Estimated by a model fitted to DFT

With ML-predicted r2SCAN+rVV10, we obtain for Pbam Ti9Se2(100) on R-3m RbNdO2(10-14) (remark: this method failed a lab check: work of separation) a work of separation (WoS) of 1.4 J m-2.
Calculations on monoclinic Lu<sub>2</sub>WO<sub>6</sub>(101)/monoclinic InNbO<sub>4</sub>(010) with ML-predicted r2SCAN+rVV10 yield a work of separation (WoS) of 2.1 J m-2.
With ML-predicted r2SCAN+rVV10, we obtain for hexagonal Cd(10-10)/cubic ErAs(100) a work of separation (WoS) of 1 J m-2.
With ML-predicted r2SCAN+rVV10, we obtain for Pm-3m LaZn(111) on P213 CoSi(111) a work of separation (WoS) of 3.1 J m-2.
Calculations on Fm-3m AcH2(110) on Fddd TiSi2(001) with ML-predicted r2SCAN+rVV10 yield a work of separation (WoS) of 1.6 J m-2.